Output of a DFT surrogate for materials that may not exist

When the TiRu(111)/tetragonal PbTiO₃(100) interface is calculated with ML-r2SCAN+rVV10 (remark: this method failed a lab check), the work of separation is 2.84 J/m².
We ran ML-r2SCAN+rVV10 on P42/mnm CoGa3(100) on Imm2 SrSi6N8(110) (remark: this method failed a lab check) and found that its work of separation is 2.14 J/m².